Estimates, from a fitted model

ML-estimated a-axis lattice constant [nm]
CrSi0.84Ge0.16Te3 (R-3, no. 148) | 0.745
Rb1.56Ni0.8Ti7.2O16 (I4/m, no. 87) | 1.029
Y0.32Lu0.68MnO3 (P63cm, no. 185) | 0.631
BaLa2NiSe5 (I4/mcm, no. 140) | 0.831
LiCrGeF6 (P42/mnm, no. 136) | 0.5425
FeSb0.95P0.05 (P63/mmc, no. 194) | 0.4834
NdAu4Pd2 (I4/mmm, no. 139) | 0.670
Sb2GeSnS5 (P-3m1, no. 164) | 0.4481
Sr2MgSi3 (P63/mmc, no. 194) | 0.5480